Approximate values from a learned model for materials that may not exist.

ML-r²SCAN, quasi-harmonic to first order gives Zn$_2$Si$_6$RuPt$_3$ [No. 47] an average linear CTE at 300 K (r2SCAN) of 8.5 ppm/K.
ML-r²SCAN, quasi-harmonic to first order gives GaCrVGe [No. 216] an average linear CTE at 300 K (r2SCAN) of 17.3 ppm/K.
ML-r²SCAN, quasi-harmonic to first order gives Li2YHo3H4Rh2 [Cmcm] an average linear CTE at 300 K (r2SCAN) of 14.9 ppm/K.
ML-DFT (r2SCAN) gives ordered Zr$_2$Al$_{0.5}$In$_{0.5}$ [No. 62] a mean linear CTE at 300 K of 8.4 ppm/K.
ML-r²SCAN, quasi-harmonic to first order predicts that InYBa$_2$O$_6$ [No. 55] has an average linear CTE at 300 K (r2SCAN) of 11.1 ppm/K.
ML-r²SCAN, quasi-harmonic to first order predicts that OsCuTa [No. 62] has an average linear CTE at 300 K (r2SCAN) of 6.9 ppm/K.
ML-DFT (r2SCAN) gives CrIn$_2$Te$_4$ [No. 164] a mean linear CTE at 300 K of 13.2 ppm/K.
ML-r²SCAN+rVV10, quasi-harmonic to first order predicts that Hg$_5$V$_2$Lu$_6$O$_{19}$ [No. 148] has an average linear CTE at 300 K (r2SCAN) of 7.0 ppm/K.
ML-r²SCAN, quasi-harmonic to first order predicts that Co$_4$Al$_4$ScLu [No. 186] has an average linear CTE at 300 K (r2SCAN) of 10.1 ppm/K.
ML-r²SCAN, quasi-harmonic to first order gives Mn$_2$Ca$_2$AsSe$_6$ [No. 5] an average linear CTE at 300 K (r2SCAN) of 15.4 ppm/K.
ML-r²SCAN, quasi-harmonic to first order gives YTiN2 [P63/mmc] an average linear CTE at 300 K (r2SCAN) of 8.4 ppm/K.
ML-r²SCAN, quasi-harmonic to first order predicts that Ta$_{15}$C$_{13}$ [No. 71] has an average linear CTE at 300 K (r2SCAN) of 5.5 ppm/K.